Output of a DFT surrogate for materials that may not exist (not first-principles results)

When CsSe4 [P21/c] is calculated with ML-HSE06 hybrid DFT, the estimated band gap is 1.61 eV.
When Os₂TaSi [Fm3̄m, No. 225] is calculated with ML-HSE06 hybrid DFT, the estimated band gap is 0.00 eV.
We ran ML-HSE06+D3 on NaMn₂SbTe [Pnma, No. 62] and found that its estimated band gap is 1.52 eV.
We ran ML-HSE06 hybrid DFT on NaPO₃NH₃ (monosodium phosphoramidate) [R3̄, No. 148] and found that its estimated band gap is 6.89 eV.